## ZrN on ZnO(10-10)
ML-r2SCAN with HSE06 band edges results
remark: this method failed a lab check
n-type Schottky barrier: -0.20 eV

## GaN(10-10)–PdZn interface
ML-r2SCAN with HSE06 band edges results
remark: this method failed a lab check
n-type Schottky barrier: 1.39 eV

## ZnS(001)–RuO2 interface
ML-r2SCAN with HSE06 band edges results
remark: this method failed a lab check
n-type Schottky barrier: 2.16 eV

## β-Ga2O3(100)–MoAl5 interface
ML-r2SCAN with HSE06 band edges results
remark: this method failed a lab check
n-type Schottky barrier: -0.04 eV

## InGaAs2(110)–YPt3 interface
ML-r2SCAN with HSE06 band edges results
remark: this method failed a lab check
n-type Schottky barrier: -0.01 eV

## ZnO(10-10)–MoB interface
ML-r2SCAN with HSE06 band edges results
remark: this method failed a lab check
n-type Schottky barrier: -0.02 eV

## ScGa2 on GaN(0001)
ML-r2SCAN with HSE06 band edges results
remark: this method failed a lab check
n-type Schottky barrier: 0.72 eV

## Ga2AsSb(110)–PdSb interface
ML-r2SCAN with HSE06 band edges results
remark: this method failed a lab check
n-type Schottky barrier: 0.22 eV

## 3C-SiC(110)–IrGa interface
ML-r2SCAN with HSE06 band edges results
remark: this method failed a lab check
n-type Schottky barrier: 0.72 eV

## CdS(000-1)–Pd2As interface
ML-r2SCAN with HSE06 band edges results
remark: this method failed a lab check
n-type Schottky barrier: 0.58 eV

## WN on Si(110)
ML-r2SCAN with HSE06 band edges results
remark: this method failed a lab check
n-type Schottky barrier: 0.31 eV

## PdSn on c-BN(110)
ML-r2SCAN with HSE06 band edges results
remark: this method failed a lab check
n-type Schottky barrier: 2.36 eV

## 3C-SiC(100)–NbSn2 interface
ML-r2SCAN with HSE06 band edges results
remark: this method failed a lab check
n-type Schottky barrier: 0.42 eV

## GaAs(100)–Zr2Ni interface
ML-r2SCAN with HSE06 band edges results
remark: this method failed a lab check
n-type Schottky barrier: 0.53 eV

## AlGaN2(0001)–Zr3In interface
ML-r2SCAN with HSE06 band edges results
remark: this method failed a lab check
n-type Schottky barrier: 1.30 eV

## TiC on 6H-SiC(0001)
ML-r2SCAN with HSE06 band edges results
remark: this method failed a lab check
n-type Schottky barrier: 0.93 eV

## AlN(000-1)–Hf2Ni interface
ML-r2SCAN with HSE06 band edges results
remark: this method failed a lab check
n-type Schottky barrier: 1.52 eV

## InAs(100)–Nb3Te interface
ML-r2SCAN with HSE06 band edges results
remark: this method failed a lab check
n-type Schottky barrier: -0.36 eV

## H-terminated diamond(110)–V5Si3 interface
ML-r2SCAN with HSE06 band edges results
remark: this method failed a lab check
n-type Schottky barrier: 4.91 eV

## SiGe(110)–YC2 interface
ML-r2SCAN with HSE06 band edges results
remark: this method failed a lab check
n-type Schottky barrier: 0.68 eV

## InAs(110)–CoSn2 interface
ML-r2SCAN with HSE06 band edges results
remark: this method failed a lab check
n-type Schottky barrier: -0.36 eV

## CdS(10-10)–Ni2Ga3 interface
ML-r2SCAN with HSE06 band edges results
remark: this method failed a lab check
n-type Schottky barrier: 0.27 eV

## Ge(111)–ReO3 interface
ML-r2SCAN with HSE06 band edges results
remark: this method failed a lab check
n-type Schottky barrier: 0.47 eV

## Si(100)–ZrOs interface
ML-r2SCAN with HSE06 band edges results
remark: this method failed a lab check
n-type Schottky barrier: 0.24 eV

## diamond(110)–RhIn interface
ML-r2SCAN with HSE06 band edges results
remark: this method failed a lab check
n-type Schottky barrier: 4.13 eV

## GdSi2 on 4H-SiC(000-1)
ML-r2SCAN with HSE06 band edges results
remark: this method failed a lab check; 4f levels left out
n-type Schottky barrier: 2.51 eV

## SiGe(110)–Ni4B3 interface
ML-r2SCAN with HSE06 band edges results
remark: this method failed a lab check
n-type Schottky barrier: 0.66 eV

## GaN(0001)–Ti3Pd5 interface
ML-r2SCAN with HSE06 band edges results
remark: this method failed a lab check
n-type Schottky barrier: 0.56 eV

## ZnO(0001)–Mo8P5 interface
ML-r2SCAN with HSE06 band edges results
remark: this method failed a lab check
n-type Schottky barrier: -0.17 eV

## SiGe(110)–PtGe2 interface
ML-r2SCAN with HSE06 band edges results
remark: this method failed a lab check
n-type Schottky barrier: 0.88 eV

## GaN(000-1)–V3Sb interface
ML-r2SCAN with HSE06 band edges results
remark: this method failed a lab check
n-type Schottky barrier: 0.75 eV

## Pd2Ga on InP(001)
ML-r2SCAN with HSE06 band edges results
remark: this method failed a lab check
n-type Schottky barrier: 0.43 eV